Neural-network predictions for materials that may not exist (not first-principles results):

1. tetragonal MgCl$_2$F$_{12}$ (P$\bar{4}$m2): ML-r2SCAN+rVV10 density of states effective mass of holes 14.0 m_0
2. monoclinic Cs$_3$Ag$_3$Ta$_2$S$_8$ (C2/c): ML-r2SCAN+rVV10 density of states effective mass of holes 4.1 m_0
3. triclinic InBrCl$_2$ (P$\bar{1}$): ML-r2SCAN+rVV10 density of states effective mass of holes 6.7 m_0
4. Ag2AlBO4 (I-4): ML-r2SCAN meta-GGA density of states effective mass of holes 12.9 m_0
5. monoclinic CuAs$_2$O$_6$ (C2/c): ML-r2SCAN meta-GGA density of states effective mass of holes 8.5 m_0
6. monoclinic LuO9P3 (Cc, monoclinic): ML-r2SCAN meta-GGA density of states effective mass of holes 11.1 m_0
7. BaBi3Co3TiO12 (R3): ML-r2SCAN+U density of states effective mass of holes 8.5 m_0
8. triclinic Ti$_2$Zn$_3$Re$_2$P$_2$N$_6$ (P$\bar{1}$): ML-r2SCAN meta-GGA density of states effective mass of holes 1.49 m_0
9. CaMnSiO4 (Pnma): ML-r2SCAN+U density of states effective mass of holes 12.2 m_0
10. triclinic MnTc$_3$(AsO$_4$)$_6$ (P1): ML-r2SCAN+U density of states effective mass of holes 9.5 m_0
11. monoclinic HoGaBr$_6$ (C2/m): ML-r2SCAN+rVV10 density of states effective mass of holes 3.66 m_0
12. orthorhombic CsK$_3$Ag$_2$As$_2$ (Pca2$_1$): ML-r2SCAN+rVV10 density of states effective mass of holes 3.70 m_0
13. Be5As2O2 (Ima2): ML-r2SCAN+rVV10 density of states effective mass of holes 1.17 m_0
14. trigonal SrAcScF$_6$ (P312): ML-r2SCAN meta-GGA density of states effective mass of holes 9.7 m_0
15. Ba2Ni7F18 (P-1): ML-r2SCAN+U density of states effective mass of holes 12.4 m_0
16. Ba2InGeP (P21/m): ML-r2SCAN+rVV10 density of states effective mass of holes 0.55 m_0
17. monoclinic Cs$_9$Rb$_3$Cd$_8$Br$_8$Cl$_{20}$ (P2$_1$/c): ML-r2SCAN+rVV10 density of states effective mass of holes 6.5 m_0
18. monoclinic NaLiAlF$_5$ (C2/c): ML-r2SCAN meta-GGA density of states effective mass of holes 13.4 m_0
19. Ca2CdAsP (Cmc21): ML-r2SCAN+rVV10 density of states effective mass of holes 0.55 m_0
20. tetragonal BaTb$_2$V$_2$O$_9$ (I4/mmm): ML-r2SCAN meta-GGA density of states effective mass of holes 7.5 m_0
21. monoclinic RbNbGa$_3$Cu$_2$BSe$_{10}$ (C2/c): ML-r2SCAN+rVV10 density of states effective mass of holes 3.03 m_0
22. orthorhombic RbLiLaBr$_5$ (C222$_1$): ML-r2SCAN+rVV10 density of states effective mass of holes 5.6 m_0
23. monoclinic Ba$_2$CaIn$_2$As$_4$ (C2/m): ML-r2SCAN+rVV10 density of states effective mass of holes 1.31 m_0
24. orthorhombic NaOCN (Ima2): ML-r2SCAN meta-GGA density of states effective mass of holes 6.2 m_0
25. orthorhombic Tl$_4$SiHBr$_6$ (Cmmm): ML-r2SCAN+rVV10 density of states effective mass of holes 1.26 m_0
26. triclinic SnH$_6$C$_2$OSF$_2$ (P$\bar{1}$): ML-r2SCAN+rVV10 density of states effective mass of holes 4.6 m_0
27. monoclinic C$_{12}$H$_{10}$CoKN$_{10}$ (C2/c): ML-r2SCAN+rVV10 density of states effective mass of holes 14.3 m_0
28. rhombohedral Ba$_2$ZrSbO$_6$ (R3): ML-r2SCAN meta-GGA density of states effective mass of holes 4.4 m_0
29. rhombohedral BaCeCl$_6$ (R$\bar{3}$): ML-r2SCAN+U density of states effective mass of holes 11.8 m_0
30. orthorhombic Al$_3$Ag$_3$Te$_4$S$_2$ (Pmc2$_1$): ML-r2SCAN+rVV10 density of states effective mass of holes 1.11 m_0
31. Ba3Ga2Sb4 (C2/c): ML-r2SCAN+rVV10 density of states effective mass of holes 0.40 m_0
32. Sr4HfP4 (P-1): ML-r2SCAN meta-GGA density of states effective mass of holes 2.67 m_0